Compound; Space group; Theory; Static dielectric constant
AsSBr; R3m; ML-HSE06+D3; 34.1
orthorhombic BaCa₁₂Cd₂F₃₀; No. 62; ML-r2SCAN0; 8.2
SrCaBN2I; R3m; ML-DFT (r2SCAN); 7.9
RbNiF3; Pm-3m; ML-r2SCAN+U and HSE06; 5.68
orthorhombic BiTaOF₆; No. 39; ML-r2SCANh; 18.7
TlAgSO4; P63; ML-r2SCAN and HSE06; 10.9
Ho3FeO6; Cmc21; ML-r2SCANh; 13.7
VO2F·H2O; Pc; ML-DFT (r2SCAN); 11.8
tetragonal Be₁₅ZnO₁₆; No. 123; ML-DFT (r2SCAN); 7.5
orthorhombic CsFeF₄; No. 57; ML-r2SCAN+U and HSE06; 8.4
La2HAsO2; Cmcm; ML-DFT (r2SCAN); 21.9
tetragonal La₂Y₃Bi₃O₁₂; No. 86; ML-DFT (r2SCAN); 19.0
trigonal MgLa₄Ti₄O₁₅; No. 165; ML-DFT (PBEsol); 79
orthorhombic Gd₃SNSe₂; No. 18; ML-r2SCAN and HSE06; 16.7
cubic Ra₂YbBiO₆; No. 225; ML-DFT (r2SCAN); 22.6
orthorhombic CaBr₂Cl₄; No. 74; ML-HSEsol; 10.8
double perovskite La₂MgHfO₆; -; ML-DFT (r2SCAN); 26.3
Ca4SbCl5; Cmmm; ML-r2SCANh; 8.0
triclinic Li₂Ba₂; No. 1; ML-r2SCANh; 13.6
hexagonal RbTlO₂; No. 194; ML-r2SCANh; 13.6
monoclinic AlVO₄; No. 9; ML-DFT (r2SCAN); 5.08
monoclinic SrLaIrTmO₆; No. 12; ML-DFT-LDA; 21.7
orthorhombic Sr₄Mg₂ZrO₈; No. 23; ML-DFT (r2SCAN); 19.5
orthorhombic ZnRhF₇; No. 74; ML-DFT (r2SCAN); 6.09